formula, space group, system, functional, remark, result
BaLa2NbSi5Pd9, Fm-3m, -, ML-r²SCAN, -, bulk modulus 113 GPa
amorphous Ta83Zr17 oxide, -, -, ML-r²SCAN with HSE06's shift, a learned potential made the glass; this method failed a lab check, estimated Tauc gap 4.69 eV
SrVO2(SeO3)F, Pbca, Cl at the O position (Cl_{O}), ML-HSE, further charges may be stable, transition level above valence band (+1/0) 2.86 eV
In2AsP (001) covered by MgAu, -, -, ML-r²SCAN, -, interface energy 0.56 J/m²
ThLa2In, Fm-3m, (211) facet, ML-r²SCAN, -, surface energy 0.92 J/m2
Mg6Si4CO12, I-43m, -, ML-HSE, -, estimated band gap 5.38 eV
HfTiRh3, P-4m2, -, ML-r²SCAN, -, bulk modulus 212 GPa
B2H8Mn2N2Se2, Pbca, -, ML-r²SCAN+rVV10, -, hole mass 3.17 m_e
C32H30V4Te10, P-1, -, ML-HSE, -, estimated band gap 1.23 eV
Si2As2H7, P-1, -, ML-r²SCAN, -, hole mass 1.83 m_e
Tl2Si2Ag2MoO9, P1, -, ML-HSE, -, estimated band gap 3.39 eV
Al4GeSb2Se, I-42m, -, ML-r²SCAN, -, electronic permittivity by r2SCAN 9.9
Zn2InAgSeS3, R-3, at 300 K, ML-r²SCAN, -, isotopically pure lattice thermal conductivity 1.96 W/(m K)
Mo2Se5, Cc, "(010) facet, from the bulk band edges", ML-HSE, -, ionization energy 5.58 eV
"In–Ge–As–Se glass (10 at.% In, 9 at.% Ge, 40 at.% As and 41 at.% Se)", -, -, ML-r²SCAN+rVV10, a learned potential made the glass, formation energy -0.13 eV/atom
SrVF4, Cmc21, -, ML-r²SCAN+U, -, shear modulus 24.8 GPa
PrMg4Ga2, Cmmm, -, ML-r²SCAN, -, shear modulus 35.5 GPa
CsAlTe3, P21/c, (001) surface, ML-r²SCAN+rVV10, -, surface energy 0.17 J/m2
GaN (10-10) covered by YZn3, -, -, ML-r²SCAN with HSE06 band edges, this method failed a lab check, electron barrier 0.93 eV
rhombohedral RbTmO2 (0001)/cubic Ca3BiN (110) heterointerface, -, -, ML-r²SCAN+rVV10 with HSE06 band edges, 4f levels left out, valence offset (film less substrate) -1.90 eV
LiSrAsO4, P63, -, ML-r²SCAN, -, electronic permittivity 2.83
SiYHfOx glass (Si:Y:Hf = 57:25:18), -, -, ML-r²SCAN, a learned potential made the glass, estimated gap with tail states 4.57 eV
C6H9Cl3N2O5Sn, P-1, "Cl self-interstitial (Cl_{i}), in the growth that favours it most", ML-r²SCAN with HSE06 band edges, further charges may be stable, formation energy with Fermi level in mid gap 1.83 eV
ordered Ca5P3Br0.5Cl0.5O12, P-1, -, ML-r²SCAN+U, -, estimated band gap 5.61 eV